# Estimates from a network trained on simulations for materials that may not exist (not first-principles results)

crystal, symmetry, functional, real part ε1 of the complex permittivity for 633 nm light
U4MnS3, C2, ML-r2SCAN+rVV10, -0.2
monoclinic La2Cu2Al3, C2/m, ML-r²SCAN, -4.5
cubic SrMgInGa, F-43m, ML-r²SCAN, -16.2
trigonal Y2Ni2B4IrAu, P-3, ML-r²SCAN, 0.1
cubic Ti2Ni6C, Fm-3m, ML-r²SCAN, 10.5
tetragonal MoZn2Ag, P4/mmm, ML-r²SCAN, 5.5
La4Se2Bi, R-3m, ML-r2SCAN+rVV10, 0.9
orthorhombic Sc3Zn3Ga2, Cmcm, ML-r²SCAN, -4.2
hexagonal Ti4NbC2Sb, P-6m2, ML-r²SCAN, -2.2
cubic Ba3Fe4Ga4, I-43m, ML-r²SCAN, -0.9
Lu3Cu7Mo9, Cm, ML-r²SCAN, 0.1
hexagonal Sr2Y4Zn2Ni5Bi3Pt4, P-6m2, ML-r²SCAN, -0.5
cubic V6CrAl, Pm-3, ML-r²SCAN, -7.7
rhombohedral Y3Sc8Au, R3m, ML-r²SCAN, -3.0
tetragonal Y3RuSc2, P4/mmm, ML-r²SCAN, -1.0
hexagonal Sc2GeAs2, P63/mmc, ML-r²SCAN, 6.2